In2IrO5 in P21/c by ML-DFT (r2SCAN) → plasma frequency 0.79 eV
Sr₃In(BO₃)₃ in R-3 by ML-DFT (r2SCAN) (remark: without LO-TO splitting) → top optical phonon 1326 cm⁻¹
Ir3Au2 in I4/mmm, (001) surface by ML-DFT (r2SCAN) → work function 4.97 eV
MgRhP in P-62m, (10-10) surface plane by ML-DFT (r2SCAN) → adsorption energy of CO by r2SCAN -1.40 eV
Pt3GaAl4 in P63/mmc, (11-20) surface by ML-DFT (r2SCAN) → surface energy 1.44 J/m²
Hf2In3 in Fdd2 by ML-DFT (PBEsol) → bulk modulus 106 GPa
Ca2Ga2Si2Se4S5 in P21/c, Si migration by the interstitial mechanism, charge: 2, path: the easiest by ML-r2SCAN+rVV10 on a learned potential's paths → migration barrier 0.71 eV
BaCa2MgTa2O9 in P-3m1 by ML-DFT (r2SCAN) → static permittivity 41.7
LaLi in Cmcm by ML-DFT (r2SCAN) → plasma frequency 2.73 eV
SrLa₃In₂ in P4/m by ML-DFT (r2SCAN) → energy of formation -0.45 eV per atom
K₂Cu(H₂As₂O₇)₂·2H₂O in P-1, (10-1) surface plane, from the bulk band edges by ML-DFT (r2SCAN) → ionization potential 6.30 eV
a-Se₄₄Te₃₂Ge₁₅S₉ by ML-r2SCAN+rVV10 (remark: a learned potential made the glass) → Young's modulus 15.9 GPa
a-Te₅₃Sb₃₃S₁₄ by ML-DFT (r2SCAN) (remark: a learned potential made the glass) → static dielectric constant 40.8
Nb₄Zn₅ in Cm by ML-r2SCAN+rVV10 → plasma frequency 3.13 eV
Sr₁₆Ge₁₆O₄₇S in I4/mmm by ML-hybrid DFT (HSE06) → electronic permittivity 4.09
SrCdW2O8 in C2/m by ML-PBE0 → predicted band gap 6.36 eV
BeS in P3221, Be and S on each other's sites, charge: 0 by ML-r2SCAN+rVV10 → energy to exchange two nearby atoms 8.70 eV
YIr contact on Si(001) by ML-DFT (r2SCAN) → interface energy -0.16 J/m²
a-N₆₉La₁₇P₁₄ by ML-DFT (r2SCAN) (remark: a learned potential made the glass) → formation energy -1.28 eV/atom
amorphous As54Sb16Se30 by ML-r2SCAN+D3 (remark: a learned potential made the glass) → formation energy 0.03 eV/atom
GdLu(PO₄)₂ in I-4m2 by ML-DFT (r2SCAN) → static permittivity 9.4
monolayer Sb2Te3 on Ag(100) by ML-r2SCAN+rVV10 → unrelaxed work of separation 0.85 J/m²
crystalline Zr₃Mo/a-HfO₂ stack, interfacial oxygen 7 nm⁻² by ML-DFT (r2SCAN) (remark: a learned potential made the glass) → unrelaxed work of separation 3.17 J/m²
K4RbSi8H3N6O11 in P-1 by ML-DFT (r2SCAN) → bulk modulus 50.0 GPa